{"formula": "Ba2NiPtO6", "sg": "No. 164", "xc": "ML-r²SCAN+U", "formation energy [eV per atom]": -1.82}